Surrogate-model predictions

compound  symmetry  case  method  remark  transition level ε(5+/4+) measured from the VBM [eV]
α-Al2O3  R-3c  N on O's site next to Sb on Al's site  ML-estimated HSE06  shallow levels aren't counted  0.24